A fitted model's guesses for known or invented materials:

With ML-r2SCAN shifted to the HSE06 gap, we obtain for TlHg(NO2)3 in R3 an estimated absorption edge offset above E_g of 0.109 eV.
Calculations on Ca₅Al₂Ge₃O₁₄ in C2/c with ML-r2SCAN shifted to the HSE06 gap yield an estimated absorption edge offset above E_g of 0.255 eV.
Calculations on GaSi4Sb5 in R3m with ML-r2SCAN+rVV10 shifted to the HSE06 gap yield an estimated absorption edge offset above E_g of 0.943 eV.
Calculations on ZrRu₂O₇ (zirconium ruthenium oxide) in P2/c with ML-r2SCAN+rVV10 shifted to the HSE06 gap yield an estimated absorption edge offset above E_g of 0.143 eV.
Calculations on La3AsO4F4 in Pmm2 with ML-r2SCAN+U shifted to the HSE06 gap yield an estimated absorption edge offset above E_g of 0.227 eV.
With ML-r2SCAN shifted to the HSE06 gap, we obtain for ZnInSeS in Cc an estimated absorption edge offset above E_g of 0.152 eV.
Calculations on C₁₄H₁₂FeS₂O₆ in P2 with ML-r2SCAN+rVV10 shifted to the HSE06 gap yield an estimated absorption edge offset above E_g of 0.059 eV.
Calculations on C14H12GaN2O6 in C2/c with ML-r2SCAN+rVV10 shifted to the HSE06 gap yield an estimated absorption edge offset above E_g of 0.049 eV.
With ML-r2SCAN+rVV10 shifted to the HSE06 gap, we obtain for Ag2FeGeTe4 in I-42m an estimated absorption edge offset above E_g of 0.131 eV.
With ML-r2SCAN+rVV10 shifted to the HSE06 gap, we obtain for CsRb₂CaBr₅ (cesium rubidium calcium bromide) in Immm an estimated absorption edge offset above E_g of 0.186 eV.
Calculations on RaScF₅ (radium scandium fluoride) in Immm with ML-r2SCAN shifted to the HSE06 gap yield an estimated absorption edge offset above E_g of 0.219 eV.
With ML-r2SCAN+rVV10 shifted to the HSE06 gap, we obtain for In2TeSeS in I41md an estimated absorption edge offset above E_g of 0.057 eV.
With ML-r2SCAN+rVV10 shifted to the HSE06 gap, we obtain for H₁₂PdC₁₁Br₂N₁₂Cl₄ in C2 an estimated absorption edge offset above E_g of 0.096 eV.
With ML-r2SCAN+rVV10 shifted to the HSE06 gap, we obtain for RbLi₂AgSe₂ (rubidium lithium silver selenide) in I4/mmm an estimated absorption edge offset above E_g of 0.513 eV.
With ML-r2SCAN+rVV10 shifted to the HSE06 gap, we obtain for Bi₂O₂IBr in P4mm an estimated absorption edge offset above E_g of 0.738 eV.
With ML-r2SCAN+rVV10 shifted to the HSE06 gap, we obtain for K2HfTeS2 in Cmcm an estimated absorption edge offset above E_g of 0.217 eV.
With ML-r2SCAN shifted to the HSE06 gap, we obtain for MgTlF3 in R3m an estimated absorption edge offset above E_g of 0.084 eV.
Calculations on BaSrCaCl₆ (barium strontium calcium chloride) in P3̄1c with ML-r2SCAN+rVV10 shifted to the HSE06 gap yield an estimated absorption edge offset above E_g of 0.125 eV.
With ML-r2SCAN shifted to the HSE06 gap, we obtain for RbBeN (rubidium beryllium nitride) in Cmce an estimated absorption edge offset above E_g of 0.477 eV.
Calculations on LaBiO2Se in P21/m with ML-r2SCAN shifted to the HSE06 gap + spin-orbit coupling yield an estimated absorption edge offset above E_g of 0.252 eV.
Calculations on Na₂BaCuV₂O₈ in C2/c with ML-r2SCAN+U shifted to the HSE06 gap yield an estimated absorption edge offset above E_g of 0.079 eV.
With ML-r2SCAN shifted to the HSE06 gap, we obtain for LaCuTa2O7Br in Pnma an estimated absorption edge offset above E_g of 0.194 eV.
With ML-r2SCAN+U shifted to the HSE06 gap, we obtain for BaCa₇Mn₃Ti₅O₂₄ in Cm an estimated absorption edge offset above E_g of 0.376 eV.
With ML-r2SCAN shifted to the HSE06 gap, we obtain for NaCuSnTeSe in P2/c an estimated absorption edge offset above E_g of 0.284 eV.
With ML-r2SCAN shifted to the HSE06 gap, we obtain for Rb₃Cd₂NpO₆ (rubidium cadmium neptunium oxide) in C2/m an estimated absorption edge offset above E_g of 0.436 eV.
Calculations on Ac₂Ni₂O₅ (actinium nickel oxide) in C2/m with ML-r2SCAN shifted to the HSE06 gap yield an estimated absorption edge offset above E_g of 0.240 eV.
Calculations on TlBa₂MnO₅ (thallium barium manganese oxide) in P4/mmm with ML-r2SCAN+U shifted to the HSE06 gap yield an estimated absorption edge offset above E_g of 0.476 eV.
With ML-r2SCAN shifted to the HSE06 gap, we obtain for LaZnBiO₄ (lanthanum zinc bismuth oxide) in Imma an estimated absorption edge offset above E_g of 0.719 eV.
Calculations on OsSBr in F-43m with ML-r2SCAN shifted to the HSE06 gap yield an estimated absorption edge offset above E_g of 0.153 eV.
With ML-r2SCAN shifted to the HSE06 gap, we obtain for SrMnCrS4 in C2/c an estimated absorption edge offset above E_g of 0.203 eV.
With ML-r2SCAN+U+rVV10 shifted to the HSE06 gap, we obtain for Rb₂TiCl₄F in I4̄m2 an estimated absorption edge offset above E_g of 1.030 eV.
With ML-r2SCAN+rVV10 shifted to the HSE06 gap, we obtain for CdBiAlS₄ (cadmium bismuth aluminum sulfide) in I4̄ an estimated absorption edge offset above E_g of 0.221 eV.